Machine-learning estimates, not calculations

Rh2S3(100) [Pbcn] deposited on KZnF3(110) [Pm-3m] / ML-predicted r2SCAN+rVV10 / work of separation 0.6 J/m²
Ta2AlC(0001) [P6_3/mmc] deposited on Pt(100) [Fm-3m] / ML-predicted r2SCAN+rVV10 / work of separation 7 J/m²
P63/mmc Dy(10-10) on Pm-3m SrMg(100) / ML-predicted r2SCAN+rVV10 / work of separation 1.6 J/m²
Fm-3m TiC(100) on Fm-3m LaSb(100) / ML-predicted r2SCAN+rVV10 / work of separation 1.2 J/m²
Nb(110) deposited on CaWO4(001) / ML-predicted r2SCAN+rVV10 (remark: this method failed a lab check: a work of adhesion's change between two substrates) / work of separation 1.6 J/m²
I4/mmm TiAl3(001) on Fd-3m HfMo2(110) / ML-predicted r2SCAN+rVV10 / work of separation 4 J/m²
C2/m Pt3Si(10-1) on I4/mmm Bi2O2Se(103) / ML-predicted r2SCAN+rVV10 (remark: this method failed a lab check: work of separation) / work of separation 1.4 J/m²
Fm-3m PmPo(100) on Pm-3m YbIn(111) / ML-predicted r2SCAN+rVV10 / work of separation 1.3 J/m²